Neural-network predictions (not simulated directly)

When the (0001) TlAsSe3 surface in R3m, #160 (from the bulk band edges) is calculated with ML-DFT-HSE06, the ionization energy is 5.13 eV.

We ran ML-r2SCAN+rVV10 on I4/mmm Pt2Si(101) on P-3m1 PdTe2(0001) (remark: this method failed a lab check) and found that its work of separation is 1.43 J/m².

When Ho4BSe3 in R-3m, #166 is calculated with ML-DFT-r2SCAN, the shear modulus is 53 GPa.

We ran ML-DFT-r2SCAN on the (010) LaHo2ScTl4O12 surface in P-1, #2 and found that its surface energy is 0.87 J/m2.

When amorphous Hf0.44P0.29Y0.19Ta0.08Ox is calculated with ML-DFT-r2SCAN (remark: a learned potential made the glass), the static dielectric constant is 12.6.

When amorphous Hf73Zr27 oxynitride with 50% N is calculated with ML-r2SCAN+rVV10 (remark: a learned potential made the glass), the formation energy is -2.68 eV/atom.

We ran ML-r2SCAN+rVV10 with HSE06 band edges on P4/mmm MnPt(001) on I-4 ZnIn2Te4(100) (remark: this method failed a lab check) and found that its electron barrier is 0.99 eV.

When C3H3Mn3I3N3 in Pnma, #62 is calculated with ML-DFT-HSE06, the estimated band gap is 3.61 eV.

When AuGa2 in contact with GaP(001) is calculated with ML-DFT-r2SCAN, the interface energy is 0.86 J/m².

When the (11-2) Mg5As8 surface in C2/m, #12 is calculated with ML-r2SCAN+rVV10, the surface energy is 0.66 J/m2.

When the (10-10) Cu5Si surface in P6_322, #182 is calculated with ML-DFT-r2SCAN, the work function is 4.69 eV.

We ran ML-DFT-HSE06 on Ba9Sr3Mg4Se16 in P-1, #2 and found that its estimated band gap is 3.03 eV.

We ran ML-DFT-r2SCAN on the (001) surface of Ag13Zn2 in P-1 and found that its surface energy is 0.93 J/m2.

When the (01-12) surface of BaHo2O(BO3)2 in R32 (from the bulk band edges) is calculated with ML-DFT-r2SCAN (remark: 4f levels left out), the ionization energy is 5.92 eV.

When In(101)/1L-WSe2 is calculated with ML-r2SCAN+rVV10, the unrelaxed work of separation is 0.39 J/m².

When Tl3Ir/HfO2, with 2 interfacial O atoms per nm² is calculated with ML-DFT-r2SCAN (remark: a learned potential made the glass; this method failed a lab check), the effective work function is 4.44 eV.

When amorphous Zr-Si-Al-Hf-O-N (cation ratio Zr:Si:Al:Hf = 63:17:17:3, N/(N+O) = 0.36) is calculated with ML-DFT-r2SCAN (remark: a learned potential made the glass), the static dielectric constant is 20.7.

When the (10-1) surface of SrRhSi2 in P21/m is calculated with ML-DFT-r2SCAN, the adsorption energy of F by r2SCAN is -2.42 eV.

We ran ML-DFT-HSE06 on Zn5CdSi6SbAs11 in P-3m1 and found that its electronic permittivity is 11.2.

We ran ML-DFT-r2SCAN on largely disordered PtTi/HfO2 (remark: a learned potential made the glass; this method failed a lab check) and found that its effective work function is 3.86 eV.

When RhCoPt6 in C2/c, #15 is calculated with ML-DFT-r2SCAN, the energy of formation is -0.06 eV/atom.

When Ba4Pa4Co7PtC8 in P-4m2 is calculated with ML-DFT-PBEsol, the bulk modulus is 115 GPa.

We ran an ML model of a dielectric-dependent hybrid + SOC on the La0.5Bi0.5ScO3–PbSnO3 heterointerface grown on La0.5Y0.5Al0.25Lu0.75O3(001) (remark: this method failed a lab check) and found that its electron barrier from the first layer into the second is -0.94 eV.

When largely disordered AuTl/Al2O3 is calculated with ML-DFT-r2SCAN (remark: a learned potential made the glass), the unrelaxed work of separation is 0.38 J/m².